# Output of a DFT surrogate

Pb(111) on a LiF(110) substrate by ML-r²SCAN+rVV10 with HSE06 band edges => Φ$_{Bn}$ 5.95 eV
Pb(001) on a corundum-structured In$_{2}$O$_{3}$(01$\bar{1}$2) substrate by ML-r²SCAN+rVV10 with HSE06 band edges => Φ$_{Bn}$ -0.26 eV
Cu(111) on a Cu$_{2}$O(111) substrate by ML-r²SCAN+rVV10 with HSE06 band edges => Φ$_{Bn}$ 0.96 eV
TiAl(101) on a LiYF$_{4}$(112) substrate by ML-r²SCAN+rVV10 with HSE06 band edges => Φ$_{Bn}$ 3.41 eV
Fe(110) on a baddeleyite-structured ZrO$_{2}$(111) substrate by ML-r²SCAN+rVV10 with HSE06 band edges => Φ$_{Bn}$ 1.27 eV
Cu$_{3}$Au(111) on a brookite-structured TiO$_{2}$(001) substrate by ML-r²SCAN+rVV10 with HSE06 band edges => Φ$_{Bn}$ 0.59 eV
Al$_{3}$Sc(111) on a 4H-structured SiC(10$\bar{1}$0) substrate by ML-r²SCAN+rVV10 with HSE06 band edges => Φ$_{Bn}$ 1.54 eV
Ag(111) on an Y$_{2}$Si$_{2}$O$_{7}$(111) substrate by ML-r²SCAN+rVV10 with HSE06 band edges => Φ$_{Bn}$ 2.66 eV
Al(001) on a CaWO$_{4}$(112) substrate by ML-r²SCAN+rVV10 with HSE06 band edges => Φ$_{Bn}$ 0.84 eV
Os(0001) on a BaF$_{2}$(110) substrate by ML-r²SCAN+rVV10 with HSE06 band edges => Φ$_{Bn}$ 3.91 eV
Ag(111) on a MgSiN$_{2}$(100) substrate by ML-r²SCAN+rVV10 with HSE06 band edges => Φ$_{Bn}$ 3.44 eV
Sb(0001) on a Sr-terminated SrZrO$_{3}$(101) substrate by ML-r²SCAN+rVV10 with HSE06 band edges => Φ$_{Bn}$ 3.15 eV
Pd(001) on LiTaO3(11−20) (lithium niobate structure) by ML-r²SCAN+rVV10 with HSE06 band edges => Φ$_{Bn}$ 1.93 eV
Rh(001) on GaPO4(01−12) (berlinite structure) by ML-r²SCAN+rVV10 with HSE06 band edges => Φ$_{Bn}$ 2.71 eV
Pt(001) on an Y$_{2}$Si$_{2}$O$_{7}$(111) substrate by ML-r²SCAN+rVV10 with HSE06 band edges => Φ$_{Bn}$ 3.26 eV
RuAl(110) on a LiF(110) substrate by ML-r²SCAN+rVV10 with HSE06 band edges => Φ$_{Bn}$ 5.74 eV
TiAl(101) on a Li$_{2}$O(111) substrate by ML-r²SCAN+rVV10 with HSE06 band edges => Φ$_{Bn}$ 4.85 eV
Ni(001) on a BaF$_{2}$(110) substrate by ML-r²SCAN+rVV10 with HSE06 band edges => Φ$_{Bn}$ 3.48 eV
Co(0001) on a LaGaO$_{3}$(010) substrate by ML-r²SCAN+rVV10 with HSE06 band edges => Φ$_{Bn}$ 2.69 eV
NiAl(110) on a BeO(10$\bar{1}$0) substrate by ML-r²SCAN+rVV10 with HSE06 band edges => Φ$_{Bn}$ 5.12 eV
Sr(001) on a PbO(001) substrate by ML-r²SCAN+rVV10 with HSE06 band edges => Φ$_{Bn}$ -0.02 eV
La(111) on a LiAlO$_{2}$(100) substrate by ML-r²SCAN+rVV10 with HSE06 band edges => Φ$_{Bn}$ 1.31 eV
Ir(111) on TeO2(100) (paratellurite structure) by ML-r²SCAN+rVV10 with HSE06 band edges => Φ$_{Bn}$ 2.24 eV
Ag(111) on a NaCl(001) substrate by ML-r²SCAN+rVV10 with HSE06 band edges => Φ$_{Bn}$ 2.92 eV